Estimated by a model fitted to DFT

| Compound | Symmetry | Case | Functional | Result |
|---|---|---|---|---|
| m-hafnium dioxide | - | Be atom occupying a Hf lattice site next to a Re atom occupying a Hf lattice site | ML-HSE06 | E_bind (isolated defects minus complex) for Be_{Hf}^{2-} + Re_{Hf}^{0} → (Be_{Hf}–Re_{Hf})^{2-} 0.23 eV |
| monoclinic ZrO2 | P21/c | Ge on Zr's site next to W on Zr's site | estimated HSE06 | E_bind (isolated defects minus complex) for Ge_{Zr}^{2-} + W_{Zr}^{1-} → (Ge_{Zr}–W_{Zr})^{3-} -0.25 eV |
| ZB gallium monoarsenide | - | La atom occupying a Ga lattice site next to a S atom occupying an As lattice site | ML-estimated HSE06 | E_bind (isolated defects minus complex) for La_{Ga}^{0} + S_{As}^{1+} → (La_{Ga}–S_{As})^{1+} 0.37 eV |
| germanium-I | - | Mg at a substitutional site next to Sb at a substitutional site | ML-estimated HSE06 | E_bind (isolated defects minus complex) for neutral pair from neutral constituents 1.56 eV |
| wurtzite ZnO | P63mc | C on O's site next to Li on Zn's site | ML-estimated HSE06 | E_bind (isolated defects minus complex) for C_{O}^{4+} + Li_{Zn}^{0} + h⁺ → (C_{O}–Li_{Zn})^{5+} 4.02 eV |
| ordered Hf0.5Zr0.5O2 | Pc | Al atom occupying a Hf lattice site next to a Sr atom occupying a Zr lattice site, ordered mixed crystal | ML-predicted HSE06 | E_bind (isolated defects minus complex) for Al_{Hf}^{1-} + Sr_{Zr}^{0} → (Al_{Hf}–Sr_{Zr})^{1-} 1.36 eV |
| 2H-molybdenum(IV) sulfide | P63/mmc | Sb atom occupying a Mo lattice site next to a Mo vacancy | surrogate HSE06 | E_bind (isolated defects minus complex) for Sb_{Mo}^{1-} + V_{Mo}^{0} + h⁺ → (Sb_{Mo}–V_{Mo})^{0} 0.64 eV |
| theta-aluminium oxide | - | Hf atom occupying an Al lattice site next to an In atom occupying an Al lattice site | ML-estimated HSE06 | E_bind (isolated defects minus complex) for Hf_{Al}^{1-} + In_{Al}^{0} → (Hf_{Al}–In_{Al})^{1-} 0.5 eV |